Rough figures, taken from calculations and perturbed at random.

Checked the approximate HSE06 + SOC electron barrier from Al0.5625Ga0.4375P into AlP for Ga0.4375Al0.5625P/AlP (substrate: GaP(001)) and got -0.36 eV.
With approximate HSE06 + SOC, the electron barrier from Al0.125Ga0.875Sb into CdSe for Ga0.875Al0.125Sb/CdSe (substrate: Al0.125Ga0.875Sb(110)) (remark: this method failed a lab check: barrier for electrons) is about -0.62 eV.
With approximate dielectric-dependent hybrid + SOC, the electron barrier from Ca0.5Pb0.5SnO3 into LaGaO3 for Pb0.5Ca0.5SnO3/LaGaO3 (substrate: BaTiO3(001)) (remark: this method failed a lab check: barrier for electrons) is about 1.20 eV.
Applied to AlAs/Ge0.90625Si0.09375 (substrate: GaAs(110)) (remark: this method failed a lab check: barrier for electrons), approximate HSE06 + SOC gives the electron barrier from AlAs into Si0.09375Ge0.90625 as about 0.03 eV.
The electron barrier from In0.4375Ga0.5625As0.6875P0.3125 into In0.4375Ga0.5625As0.8125P0.1875 for In0.4375Ga0.5625As0.6875P0.3125/In0.4375Ga0.5625As0.8125P0.1875 on InAs0.0625P0.9375(001), according to approximate HSE06 + SOC, is about 0.01 eV.
What does approximate HSE06 + SOC give for the electron barrier from Si0.5625Ge0.4375 into Si0.40625Ge0.59375 of Ge0.4375Si0.5625/Ge0.59375Si0.40625 (substrate: Ge(001))? 0.04 eV.
Modelling Hg0.125Mg0.875S0.9375Se0.0625/GaAs (substrate: GaAs(110)) (remark: this method failed a lab check: barrier for electrons) with approximate HSE06 + SOC, one finds that the electron barrier from Hg0.125Mg0.875S0.9375Se0.0625 into GaAs is -0.04 eV.
Entry for ZnSe0.25S0.75/GaP0.75As0.25 (substrate: AlP(110)) (remark: this method failed a lab check: barrier for electrons): approximate HSE06 + SOC electron barrier from ZnS0.75Se0.25 into GaAs0.25P0.75 = about 0.0 eV.
Density functional theory with approximate HSE06 + SOC puts the electron barrier from MgS0.9375Se0.0625 into Al0.4375Ga0.5625As for MgSe0.0625S0.9375/Ga0.5625Al0.4375As (substrate: Ge(110)) (remark: this method failed a lab check: barrier for electrons) at about -0.03 eV.
